Approximate values from a learned model

[ML-r2SCAN] Cu3PSSe3 (Cm), selenium–sulfur anti-site defect pair, charge: 0: ΔE for site exchange of a nearby atom pair = 0.13 eV
[ML-r²SCAN+rVV10] PbSb2Zn (I-42d), lead–zinc anti-site defect pair, charge: 0: ΔE for site exchange of a nearby atom pair = 0.83 eV
[ML-r2SCAN] LaAu3Al2 (Cmcm), Al and Au on each other's sites, charge: 0: ΔE for site exchange of a nearby atom pair = 0.74 eV
[ML-r²SCAN+rVV10] La2Se3 (R-3m), lanthanum–selenium anti-site defect pair, charge: 0: ΔE for site exchange of a nearby atom pair = 7.46 eV
[ML-r2SCAN] Ag2Au9La3 (Immm), silver–lanthanum anti-site defect pair, charge: 0: ΔE for site exchange of a nearby atom pair = 1.29 eV
[ML-r2SCAN] Ag3PdSr3 (C2/m), strontium–silver anti-site defect pair, charge: 0: ΔE for site exchange of a nearby atom pair = 1.68 eV
[ML-r2SCAN] SbSi2Ti5 (Cmcm), titanium–silicon anti-site defect pair, charge: 0: ΔE for site exchange of a nearby atom pair = 2.94 eV
[ML-r²SCAN+U] Ca14CoMnO16 (P4/mmm), calcium–manganese anti-site defect pair, charge: 0: ΔE for site exchange of a nearby atom pair = -0.03 eV
[ML-r2SCAN] AlFe5Si2 (I4/mcm), aluminum–silicon anti-site defect pair, charge: 0: ΔE for site exchange of a nearby atom pair = 0.00 eV
[ML-r2SCAN] Hf2O12Pb3Sn (P42/mnm), tin–hafnium anti-site defect pair, charge: 0: ΔE for site exchange of a nearby atom pair = -0.10 eV
[ML-r2SCAN] BeC2Fe2RhW2 (P3m1), rhodium–tungsten anti-site defect pair, charge: 0: ΔE for site exchange of a nearby atom pair = 0.69 eV
[ML-r²SCAN+rVV10] Cd7HgSe8 (F-43m), cadmium–mercury anti-site defect pair, charge: 0: ΔE for site exchange of a nearby atom pair = -0.03 eV
[ML-r2SCAN] Cd2P2Se2Sr3 (R-3m), strontium–phosphorus anti-site defect pair, charge: 0: ΔE for site exchange of a nearby atom pair = 5.62 eV
[ML-r2SCAN] Sc2SeTe2 (R-3m), scandium–tellurium anti-site defect pair, charge: 0: ΔE for site exchange of a nearby atom pair = 6.13 eV
[ML-r2SCAN] Mg7Ru3 (Im-3m), ruthenium–magnesium anti-site defect pair, charge: 0: ΔE for site exchange of a nearby atom pair = 1.32 eV
[ML-r²SCAN+rVV10] SSeSn (P63mc), sulfur–selenium anti-site defect pair, charge: 0: ΔE for site exchange of a nearby atom pair = 0.00 eV
[ML-r2SCAN] AlAs7Ga8 (F-43m), arsenic–aluminum anti-site defect pair, charge: 0: ΔE for site exchange of a nearby atom pair = 2.40 eV
[ML-r2SCAN] CoRh3Ir4 (C2/m), Ir and Rh on each other's sites, charge: 0: ΔE for site exchange of a nearby atom pair = -0.13 eV
[ML-r2SCAN] Ta8Al12Fe9O6 (Pmma), Al and Fe on each other's sites, charge: 0: ΔE for site exchange of a nearby atom pair = 0.71 eV
[ML-r2SCAN] CuSn2Y (P4/nmm), tin–copper anti-site defect pair, charge: 0: ΔE for site exchange of a nearby atom pair = 1.59 eV
[ML-r²SCAN+rVV10] Na3Cd11 (Immm), Cd and Na on each other's sites, charge: 0: ΔE for site exchange of a nearby atom pair = 0.47 eV
[ML-r2SCAN] Al2BLaRu2 (P4/mmm), aluminum–boron anti-site defect pair, charge: 0: ΔE for site exchange of a nearby atom pair = 2.73 eV
[ML-r2SCAN] BaNi2P4 (Fddd), barium–nickel anti-site defect pair, charge: 0: ΔE for site exchange of a nearby atom pair = 5.48 eV
[ML-r2SCAN] AsCu2NaS4 (Pmn21), copper–arsenic anti-site defect pair, charge: 0: ΔE for site exchange of a nearby atom pair = 1.77 eV
[ML-r2SCAN] AuBaGa (P-62m), gold–gallium anti-site defect pair, charge: 0: ΔE for site exchange of a nearby atom pair = 0.25 eV
[ML-r2SCAN] Ca4MnSe5 (R3m), manganese–calcium anti-site defect pair, charge: 0: ΔE for site exchange of a nearby atom pair = 0.18 eV
[ML-r2SCAN] CaIO2Sb (P63), antimony–iodine anti-site defect pair, charge: 0: ΔE for site exchange of a nearby atom pair = 4.40 eV
[ML-r2SCAN] Ge2Sc7Te2 (Imm2), germanium–tellurium anti-site defect pair, charge: 0: ΔE for site exchange of a nearby atom pair = 0.47 eV
[ML-r2SCAN] As2O6Sr (P-31m), arsenic–strontium anti-site defect pair, charge: 0: ΔE for site exchange of a nearby atom pair = 8.72 eV
[ML-r2SCAN] Al5Tl2 (R-3m), Al and Tl on each other's sites, charge: 0: ΔE for site exchange of a nearby atom pair = 0.29 eV
[ML-r2SCAN] SrMnPF (P4/nmm), P and Mn on each other's sites, charge: 0: ΔE for site exchange of a nearby atom pair = 6.15 eV
[ML-r2SCAN] B4Sn3Zr (P63/m), boron–tin anti-site defect pair, charge: 0: ΔE for site exchange of a nearby atom pair = 2.98 eV